Output of a DFT surrogate (not simulated directly).

With ML-r2SCAN, we obtain for PbHfZrO6 [P321] a high-frequency dielectric constant ε∞ (r2SCAN) of 5.2.
With ML-r2SCAN and HSE06, we obtain for Ca3Ce8Al2S18 [I4] an ε∞ of 5.5.
Calculations on GaSeBr [Pmn21] with ML-HSEsol yield an ε∞ of 4.7.
Calculations on LaSc₃O₆ [Pc] with ML-r2SCAN and HSE06 yield an ε∞ of 4.3.
With ML-r2SCAN, we obtain for CaZn₂O₃ [Cmc2₁] an ε∞ of 3.7.
With ML-HSE06, we obtain for Ba₂IOF₆ [Cc] an ε∞ of 2.6.
Calculations on Bi₁₆O₂₅ [P1] with ML-r2SCAN yield an ε∞ of 5.7.
Calculations on NH₄NiAsO₄·H₂O [Pmn2₁] with ML-HSE06 yield an ε∞ of 2.8.
Calculations on Ga₂TiO₅ [Pnma] with ML-r2SCAN yield a high-frequency dielectric constant ε∞ (r2SCAN) of 4.5.
Calculations on ScMn₂BPdO₆ [P4₂nm] with ML-HSE06 yield an ε∞ of 4.8.
With ML-r2SCAN, we obtain for Cu₂SO₄ [C2/c] an ε∞ of 3.5.
Calculations on RaCuScS3 [Cmcm] with ML-r2SCAN yield a high-frequency dielectric constant ε∞ (r2SCAN) of 6.8.
With ML-r2SCAN, we obtain for CaPb(AlO₃)₂ [R3̄] a high-frequency dielectric constant ε∞ (r2SCAN) of 3.6.
Calculations on AgGaSeTe [Cc] with ML-r2SCAN yield a high-frequency dielectric constant ε∞ (r2SCAN) of 9.
With ML-HSE06, we obtain for BaCaNb₂O₇ [Immm] an ε∞ of 4.3.
With ML-r2SCAN and PBEsol+U, we obtain for Ag₂ZnGeS₄ [I4̄] an ε∞ of 7.1.
With ML-r2SCAN, we obtain for RaCaOsO₆ [P312] a high-frequency dielectric constant ε∞ (r2SCAN) of 4.7.
Calculations on In₁₅GdO₂₄ [C2] with ML-HSE06 yield an ε∞ of 4.1.
With ML-r2SCAN+rVV10 and HSE06, we obtain for C₁₄H₁₅N₅O [P1̄] an ε∞ of 3.0.
With ML-r2SCANh, we obtain for Pb₂SiO₄ [P1̄] an ε∞ of 4.1.
Calculations on Ca₂Ge₃O₈ [C2/m] with ML-r2SCANh yield an ε∞ of 3.3.
With ML-r2SCAN, we obtain for Cd3Pr2As2Se2S [Cm] a high-frequency dielectric constant ε∞ (r2SCAN) of 9.
Calculations on ZrAs₈O₁₈ [C2/c] with ML-HSE06 yield an ε∞ of 3.4.
Calculations on Na8Mn4O11 [Pmmn] with ML-r2SCAN+U and HSE06 yield an ε∞ of 3.4.